| formula | space group | system | method | remark | result |
|---|---|---|---|---|---|
| CdPb<sub>2</sub>O<sub>2</sub>Cl<sub>2</sub> homobilayer | - | - | ML-r2SCAN+rVV10 | this method failed a lab check | work of adhesion 0.358 J/m^2 |
| CaO<sub>20</sub>P<sub>4</sub>Sm<sub>6</sub> | P-1, No. 2 | - | ML-HSE06 | - | ε(0) 13.0 |
| rhodium ditelluride–monolayer MoSSe (Se side down) interface | - | - | ML-r2SCAN+rVV10 | - | ideal work of separation (unrelaxed) 0.32 J/m^2 |
| platinum diselenide (0001)/Sr<sub>3</sub>Ti<sub>2</sub>O<sub>7</sub>(001) | - | - | ML-r2SCAN+rVV10 with HSE06 band edges | this method failed a lab check | n-type barrier height 2.69 eV |
| ruthenium aluminide (110) coating on Hf-terminated strontium hafnate (101) (orthorhombic perovskite structure) | - | - | ML-r2SCAN+rVV10 | this method failed a lab check | interfacial work of separation 1.62 J/m^2 |
| AuO<sub>5</sub>Se<sub>2</sub> | C2/c, No. 15 | selenium self-interstitial (Se<sub>i</sub>) | ML-HSE06 | further charges may be stable | trap level E<sub>t</sub> − E<sub>v</sub> (0/+) 1.11 eV |
| AlB<sub>4</sub>Na<sub>3</sub>O<sub>9</sub> | P2<sub>1</sub>/m, No. 11 | - | ML-r²SCAN | - | CBM effective mass 0.59 m_e |
| BaMgTe<sub>2</sub> | Pnma, No. 62 | potassium substituting for barium (K<sub>Ba</sub>) | ML-HSE06 | further charges may be stable | trap level E<sub>t</sub> − E<sub>v</sub> (0/+) 0.08 eV |
| Fe<sub>5</sub>H<sub>15</sub>O<sub>28</sub>P<sub>2</sub>Pb<sub>12</sub> | P6<sub>3</sub>mc, No. 186 | - | ML-r2SCAN+U+rVV10 | - | CBM effective mass 9.3 m_e |
| non-crystalline Ge–Te–S (28 at.% Ge, 49 at.% Te and 23 at.% S) | - | - | ML-r2SCAN+rVV10 | a learned potential made the glass | formation energy relative to the pure elements -0.05 eV/atom |
| Li<sub>2</sub>Mo<sub>10</sub>Te<sub>32</sub>W<sub>7</sub> | Cm, No. 8 | arsenic substituting for tellurium (As<sub>Te</sub>) | ML-r2SCAN with HSE06 band edges | further charges may be stable | trap level E<sub>t</sub> − E<sub>v</sub> (0/+) 0.03 eV |
| F<sub>7</sub>PuRb<sub>3</sub> | R3m, No. 160 | - | ML-HSE06 | - | electronic dielectric constant 2.07 |
| AlAs<sub>1−x</sub>P<sub>x</sub> (x = 0.0625)–ZnS<sub>1−x</sub>Se<sub>x</sub> (x = 0.9375) heterointerface, (001) orientation, at the in-plane lattice constant of GaAs | - | - | ML-HSE06+SOC | this method failed a lab check | conduction band offset (ZnS<sub>0.0625</sub>Se<sub>0.9375</sub> relative to AlAs<sub>0.9375</sub>P<sub>0.0625</sub>) -0.12 eV |
| MgGa<sub>2</sub> on silicon(111), with Hf segregated at the interface | - | - | ML-r2SCAN with HSE06 band edges | this method failed a lab check | n-type barrier height 0.38 eV |
| P63/mmc C(0001) on P-4m2 AlInP2(001) [zincblende (100)] | - | - | ML-r2SCAN+rVV10 with HSE06 band edges | this method failed a lab check | n-type barrier height 1.77 eV |
| KMn<sub>3</sub>S<sub>8</sub>Yb | R-3m, No. 166 | - | ML-r2SCAN+rVV10 | - | B<sub>0</sub> 33.2 GPa |
| Ag<sub>7</sub>CuFeIn<sub>3</sub>Mg<sub>4</sub>(102) surface | P2/m, No. 10 | - | ML-r²SCAN | - | surface energy γ 0.88 J/m^2 |
| Zr<sub>x</sub>Ge<sub>1−x</sub>O<sub>2</sub> (x = 0.7)/monolayer molybdenum ditelluride stack | - | - | ML-r2SCAN with hybrid band edges | a learned potential made the glass; this method failed a lab check | conduction-edge offset (Zr<sub>0.7</sub>Ge<sub>0.3</sub>O<sub>2</sub> relative to MoTe<sub>2</sub>) 1.16 eV |
| Ga<sub>4</sub>Nb<sub>2</sub>Zr(411) surface | I4/mmm, No. 139 | - | ML-r²SCAN | - | E<sub>ad</sub> of O using r²SCAN -2.01 eV |
| AlRe<sub>3</sub>O<sub>12</sub> (aluminum perrhenate) | C2/c, No. 15 | - | ML-HSE06 | - | predicted energy band gap 5.19 eV |
| Ta(110) on Ga2O3(100) (β-gallia structure) | - | - | ML-r2SCAN+rVV10 with HSE06 band edges | - | n-type barrier height 0.18 eV |
| BiRh<sub>2</sub>Si<sub>3</sub> | P1, No. 1 | - | ML-r²SCAN | - | predicted energy band gap 0.00 eV |
| CrF<sub>5</sub>Ni | C2/c, No. 15 | - | ML-r2SCAN+U and HSE06 | - | ε(0) 5.48 |
| aluminum phosphide–indium antimonide heterointerface, (110) orientation, at the in-plane lattice constant of GaP | - | - | ML-HSE06+SOC | this method failed a lab check | conduction band offset (InSb relative to AlP) -0.46 eV |